These calculated values have been blurred a little, so none is exact.

What does approximate r2SCAN give for the binding energy for (As_N–Liᵢ)¹⁺ formed from As_N⁰ + Liᵢ¹⁺ (positive if bound) of the Liᵢ-As_N complex in wurtzite GaN? about 0.35 eV.
Based on approximate r2SCAN, the binding energy for (C_Ge–Ga_Ge)¹⁻ formed from C_Ge⁰ + Ga_Ge¹⁻ (positive if bound) for the Ga_Ge-C_Ge complex in diamond-cubic Ge (Fd3̄m) is estimated at about 0.51 eV.
The approximate r2SCAN number for the binding energy for (B_Be–F_O)²⁺ formed from B_Be¹⁺ + F_O¹⁺ (positive if bound) of the F_O-B_Be complex in wurtzite BeO (remark: B_Be–F_O can rearrange into a lower defect) is -0.93 eV.
This section concerns the Sn_Zn-Sn_Zn complex in wurtzite ZnO (P6₃mc) (remark: Sn_Zn–Sn_Zn(+4) may not be converged), whose binding energy for (Sn_Zn–Sn_Zn)⁴⁺ formed from Sn_Zn²⁺ + Sn_Zn²⁺ (positive if bound) in approximate r2SCAN is about -1.57 eV.
